Approximate values: calculated results with some random noise added.

Next is the F–vacancy complex (F_O–V_O) in anatase (TiO2), where approximate HSE puts the binding energy E_b (isolated defects minus complex) for neutral defects at about -0.4 eV.
The approximate HSE prediction for the binding energy E_b (isolated defects minus complex) for neutral defects of Si on In's site next to interstitial F in bixbyite In2O3 (Ia-3) (remark: Si_In–F_i(0) is lower with its parts further apart; Si_In–F_i can rearrange into a lower defect; F_i can rearrange into a lower defect) is 2.40 eV.
For Nb on Ti's site next to Y on Ti's site in anatase TiO2 (I41/amd), we find the approximate HSE binding energy E_b (isolated defects minus complex) for neutral defects to be 2.85 eV.
If you need the binding energy E_b (isolated defects minus complex) for neutral defects for the C–Zr complex (C_O–Zr_Si) in alpha-quartz SiO2, approximate HSE gives -0.46 eV.
The binding energy E_b (isolated defects minus complex) for neutral defects obtained with approximate HSE for the N–Sn complex (N_O–Sn_In) in c-In2O3 is 1.67 eV.
Based on approximate HSE, the binding energy E_b (isolated defects minus complex) for neutral defects for the Cd–vacancy complex (Cd_Ga–V_Ga) in GaN (remark: Cd_Ga–v_Ga(0) can rearrange into a lower defect; the host may rearrange around Cd_Ga–v_Ga(0); Cd_Ga–v_Ga can rearrange into a lower defect) is estimated at about 1.71 eV.
For the Zn–vacancy complex (Zn_Al–V_O) in alpha-Al2O3 (R-3c), the binding energy E_b (isolated defects minus complex) for neutral defects at the approximate HSE level of theory is about 4.3 eV.
Modelling the As–F complex (As_N–F_i) in GaN (remark: As_N–F_i can rearrange into a lower defect; F_i can rearrange into a lower defect) with approximate HSE, one finds that the binding energy E_b (isolated defects minus complex) for neutral defects is about 0.66 eV.
The approximate HSE value of the binding energy E_b (isolated defects minus complex) for neutral defects for P on Si's site next to P on Si's site in diamond cubic Si (Fd-3m) is about 0.51 eV.
With exchange and correlation described by approximate HSE, the binding energy E_b (isolated defects minus complex) for neutral defects for the Be–Sn complex (Be_Ga–Sn_Ga) in GaAs is about 2.17 eV.
With the approximate HSE functional, the binding energy E_b (isolated defects minus complex) for neutral defects for the N–N complex (N_C–N_C) in β-SiC works out to about -0.85 eV.
The approximate HSE data give the binding energy E_b (isolated defects minus complex) for neutral defects for the H–H complex (H_i–H_i) in quartz (SiO2) (P3221) as 4.3 eV.
For As on Si's site next to C on Si's site in diamond cubic Si (Fd-3m), the binding energy E_b (isolated defects minus complex) for neutral defects at the approximate HSE level of theory is -0.1 eV.
In the approximate HSE description of the Al–N complex (Al_Si–N_O) in zircon-type ZrSiO4, the binding energy E_b (isolated defects minus complex) for neutral defects is 1.21 eV.
Going by approximate HSE, the binding energy E_b (isolated defects minus complex) for neutral defects for the Mg–vacancy complex (Mg_Zn–V_In) in InGaZnO4 (P2/m, modeled as an ordered alloy) (remark: the host may rearrange around Mg_Zn–v_In(0); Mg_Zn–v_In can rearrange into a lower defect; the host may rearrange around v_In(0)) should be about -0.34 eV.
Q: What is the approximate HSE binding energy E_b (isolated defects minus complex) for neutral defects for the Hf–vacancy complex (Hf_In–V_Ga) in InGaZnO4 (P2/m, modeled as an ordered alloy) (remark: Hf_In–v_Ga can rearrange into a lower defect; the host may rearrange around v_Ga(0); v_Ga can rearrange into a lower defect)? A: about 1.32 eV.
